| Compound | Space group | Functional | Zero point energy [meV/atom] |
|---|---|---|---|
| rhombohedral intermetallic LiGaBi2 | R3m | ML-r2SCAN+rVV10 | 24 |
| monoclinic SbSe4Y | C2/m | ML-r2SCAN+rVV10 | 24 |
| triclinic Ce2O13Te5 | P-1 | ML-r2SCAN+rVV10 | 58 |
| monoclinic MnPSe4 | C2/m | ML-r2SCAN+rVV10 | 33 |
| SrCSeO6 | P-31c | ML-r2SCAN | 93 |
| tetragonal intermetallic TiZr4Al5 | P4/mmm | ML-r2SCAN | 39 |
| orthorhombic cesium titanium fluoride (Cs3TiF6) | Immm | ML-r2SCAN+U+rVV10 | 35 |
| ZrPt3C4 | Pm-3m | ML-r2SCAN | 64 |
| Pr3GaO6 | Cmc21 | ML-r2SCAN | 57 |
| BaTeF6 | P21/c | ML-r2SCAN | 43 |
| BaCaAg2As2 | P-3m1 | ML-r2SCAN+rVV10 | 21 |
| triclinic O10Sn5V2 | P-1 | ML-r2SCAN | 59 |
| InC2N3 | Cmcm | ML-r2SCAN+rVV10 | 110 |
| SeO | P212121 | ML-r2SCAN+rVV10 | 54 |
| monoclinic strontium magnesium platinum oxide (Sr3MgPtO6) | C2/c | ML-r2SCAN+U | 57 |
| monoclinic lanthanum tin titanium oxide (La2SnTiO6) | P2_1/c | ML-r2SCAN | 52 |